According to ML-DFT (r2SCAN), NdTm3S6 (P21/m) has an effective mass of electrons of 0.7 m0.
According to ML-r2SCAN+rVV10 with HSE06 band edges, monolayer PtTe2 on Ti(0001) (remark: this method failed a lab check) has an n-type barrier height of 1.1 eV.
According to ML-r2SCAN+rVV10, CuPd(110) on top of delafossite-type PtCoO2(11−20) (remark: this method failed a lab check) has an ideal work of separation (W_sep) of 2.4 J/m2.
At the ML-DFT (r2SCAN) level, cubic NaNbO6RaW (#215) shows a modulus of rigidity (G) of 100 GPa.